Output of a DFT surrogate for known or invented materials (not first-principles results):

When KScO2 in P42/nnm (at 300 K) is calculated with ML-r2SCAN+rVV10, the isotope-pure lattice thermal conductivity (LTC) is 10 W/mK.